Estimated by a model fitted to DFT

formula	functional	remark	result
Be (0001) [P63/mmc] on a Mg2GeO4 (110) [Fd-3m] substrate	surrogate r2SCAN+rVV10	this method failed a lab check: work of separation	separation work 1.85 J m-2
Fm-3m Rh(111) on Fd-3m LaNi2(111)	surrogate r2SCAN+rVV10	-	separation work 3.76 J m-2
NaMgF3 (001) [Pnma] on a Sr2Ta2O7 (010) [Cmcm] substrate	surrogate r2SCAN+rVV10	-	separation work 0.84 J m-2
MgTiO3 (0001) [R-3] on an Al5C3N (0001) [P63/mmc] substrate	surrogate r2SCAN+rVV10	-	separation work 0.94 J m-2
PtGe (011) [Pnma] on an Ir4Si5 (001) [P21/m] substrate	surrogate r2SCAN+rVV10	-	separation work 2.82 J m-2
GdSb (100) [Fm-3m] on a Ni3S2 (10-11) [R32] substrate	surrogate r2SCAN+rVV10	-	separation work 1.55 J m-2
CsICl2 (10-11) [R-3m] on a BP (110) [F-43m] substrate	surrogate r2SCAN+rVV10	-	separation work 0.89 J m-2
P42/n Nb3Si(110) on C2/c Ta6S(001)	surrogate r2SCAN+rVV10	-	separation work 5.49 J m-2
Pt2Ge3 (100) [Pnma] on a MnAs (10-10) [P63/mmc] substrate	surrogate r2SCAN+rVV10	-	separation work 1.82 J m-2
Pbcn Mo2C(101) on P63/mmc Ti2AlN(0001)	surrogate r2SCAN+rVV10	-	separation work 4.88 J m-2
Zn (0001) on a B-terminated rhombohedral MoB2-structured MoB2 (0001) substrate	surrogate r2SCAN+rVV10	this method has passed no lab check, and failed one on pairs that react	ideal work of separation (W_sep) 1.65 J m-2
Au (100) [Fm-3m] on a Ba2CaWO6 (112) [I4/m] substrate	surrogate r2SCAN+rVV10	this method failed a lab check: work of separation	separation work 1.08 J m-2
Fe (100) [Im-3m] on a ZrPtGe (101) [Pnma] substrate	surrogate r2SCAN+rVV10	-	separation work 3.81 J m-2
Mg2Sn (111) [Fm-3m] on a LiCoO2 (0001) [R-3m] substrate	surrogate r2SCAN+rVV10	-	separation work 1.31 J m-2
Ca (111) [Fm-3m] on a SrCaSi (001) [Pnma] substrate	surrogate r2SCAN+rVV10	this method failed a lab check: work of separation	separation work 0.9 J m-2
CaCN2 (01-12) [R-3m] on a Cu2ZnGeS4 (001) [I-42m] substrate	surrogate r2SCAN+rVV10	-	separation work 0.62 J m-2
W (110) [Im-3m] on a CoGe2 (201) [Cmce] substrate	surrogate r2SCAN+rVV10	-	separation work 4.17 J m-2
IrO2 (100) [P42/mnm] on a TiB2 (10-12) [P6/mmm] substrate	surrogate r2SCAN+rVV10	-	separation work 4.31 J m-2
LaGa2 (10-12) [P6/mmm] on an Ir (110) [Fm-3m] substrate	surrogate r2SCAN+rVV10	-	separation work 4.09 J m-2
Cu (111) on a tungsten carbide-structured MoC (10−11) substrate	surrogate r2SCAN+rVV10	this method has passed no lab check, and failed one on pairs that react	ideal work of separation (W_sep) 3.14 J m-2
Dy (10-10) [P63/mmc] on an YAg (100) [Pm-3m] substrate	surrogate r2SCAN+rVV10	-	separation work 2.3 J m-2
Ag (110) [Fm-3m] on a Hf5Si3 (10-11) [P63/mcm] substrate	surrogate r2SCAN+rVV10	-	separation work 2.77 J m-2
Ta2Si (211) [I4/mcm] on a NaI (100) [Fm-3m] substrate	surrogate r2SCAN+rVV10	this method failed a lab check: work of separation	separation work 0.58 J m-2
Au (100) [Fm-3m] on a CdCN2 (01-12) [R-3m] substrate	surrogate r2SCAN+rVV10	this method failed a lab check: work of separation	separation work 0.83 J m-2
Y5Si3 (10-10) [P63/mcm] on a MoSi2 (101) [I4/mmm] substrate	surrogate r2SCAN+rVV10	-	separation work 3.41 J m-2
CoSi (111) [P213] on a B6As (0001) [R-3m] substrate	surrogate r2SCAN+rVV10	this method failed a lab check: work of separation	separation work 3.81 J m-2
TaNi2 (001) [I4/mmm] on an AuSn4 (010) [Ccce] substrate	surrogate r2SCAN+rVV10	-	separation work 2.58 J m-2
Fdd2 PdF4(010) on P-3m1 Hf2N2S(01-11)	surrogate r2SCAN+rVV10	-	separation work 2.08 J m-2
Fm-3m Fe3Si(111) on P42/mnm CrO2(101)	surrogate r2SCAN+rVV10	-	separation work 2.81 J m-2
Fm-3m Cu(100) on C2/m Nb6C5(11-1)	surrogate r2SCAN+rVV10	-	separation work 3.16 J m-2
YPt3 (100) [Pm-3m] on a CuGaO2 (01-12) [R-3m] substrate	surrogate r2SCAN+rVV10	this method failed a lab check: work of separation	separation work 1.61 J m-2
YGe3 (010) [Cmcm] on a Ge (100) [Fd-3m] substrate	surrogate r2SCAN+rVV10	this method failed a lab check: work of separation	separation work 2.41 J m-2